Estimated by a model fitted to DFT

| crystal | functional | remark | interfacial work of separation [J m⁻²] |
|---|---|---|---|
| fcc Pd(111) on a body-centered tetragonal In(001) substrate | ML-predicted r²SCAN+rVV10 | - | 3.1 |
| δ-Ni₂Si(001) on an antifluorite Na₂Te(111) substrate | ML-predicted r²SCAN+rVV10 | this method failed a lab check: work of separation | 0.8 |
| monoclinic MoO₂(100) on a hexagonal K₃P(0001) substrate | ML-predicted r²SCAN+rVV10 | this method failed a lab check: work of separation | 0.6 |
| R-3m Cs2O(10-14) on R-3m RbLaS2(10-11) | ML-predicted r²SCAN+rVV10 | - | 0.5 |
| monoclinic InTaO₄(010) on a tetragonal PtS(101) substrate | ML-predicted r²SCAN+rVV10 | - | 0.7 |
| cementite-type Cr₃C(010) on an α-BiNbO₄(110) substrate | ML-predicted r²SCAN+rVV10 | this method failed a lab check: work of separation | 3.7 |
| orthorhombic Y₃TaO₇(010) on a rhombohedral LaAlO₃(01-12) substrate | ML-predicted r²SCAN+rVV10 | - | 2 |
| P-31c Ti3O(10-10) on P63/mmc NiSb(10-10) | ML-predicted r²SCAN+rVV10 | - | 2.8 |
| cubic RuAl(110) on a tetragonal FeGa₃(001) substrate | ML-predicted r²SCAN+rVV10 | this method failed a lab check: work of separation | 3.3 |
| Li(110) deposited on diamond-type C(111) | ML-predicted r²SCAN+rVV10 | this method failed its lab check | 1.5 |